Rough figures, taken from calculations and perturbed at random.

For the segregation energy (from the interior of Al0.25Ga0.75As) for S in place of As at the interface of Al0.25Ga0.75As on GaAs(001) (1.56×10¹⁴ per cm²), the approximate r²SCAN value is about 0.01 eV.
The binding energy (positive if they attract) (Ta_Sn(+1) + v_O(+2) → Ta_Sn–v_O(+3)) for Ta on Sn's site next to a vacancy of O in rutile SnO2 (P42/mnm), according to approximate r²SCAN, is about -0.36 eV.
The approximate HSE06 result for the transition level below conduction band (0/-1) of W on the Hf site (W_Hf) in monoclinic HfO2 (P2_1/c, monoclinic) is 1.0 eV.
The top of the highest hop in which the guest moves that approximate r²SCAN assigns to V_Ru-mediated Re_Ru diffusion in Ru (P6_3/mmc, hexagonal, hcp) is 2.70 eV.
Density functional theory with approximate HSE06 puts the partition energy (inside Si0.5Ge0.5 less inside Ge) for Si0.5Ge0.5 on Ge(001) with a substitutional Se impurity (Ge or Si site) at the interface (at a coverage of 1.55 × 10¹⁴ atoms cm⁻²) (remark: the alloy is an ordered stand-in) at about -0.07 eV.
Here the transition level below conduction band (0/-2) for the O-C pair (O_i–C_Si) in β-Si3N4 (remark: C_Si–O_i(0) can rearrange into a lower defect; C_Si–O_i can rearrange into a lower defect) is given by approximate HSE06 as about 2.81 eV.
In approximate HSE06+SOC, the electron barrier from the first layer into the second associated with an AlxGa1−xP (x = 0.5625)/GaP heterostructure (substrate: GaP(001)) is 0.58 eV.
The approximate HSE06 functional places the binding energy (positive if they attract) (between neutral defects) for the Na-Cu pair (Na_Zn–Cu_Zn) in zincite (ZnO) (remark: a level of Na_Zn may be missing) at 0.79 eV.
For the Cu-S pair (Cu_i–S_O) in monoclinic HfO2 (remark: a level of S_O–Cu_i may be missing), approximate r²SCAN gives the metastable transition level above valence band (0/-1) as 3.81 eV.
For Fe in place of Al or Ga at the interface of AlN on GaN(0001) (2.85×10¹⁴ per cm²), the approximate r²SCAN segregation energy (from the interior of AlN) is about -0.01 eV.
For the segregation energy at the deepest site for Ge in the Cu matrix (T = 750 K), the approximate r²SCAN value is about -0.41 eV.
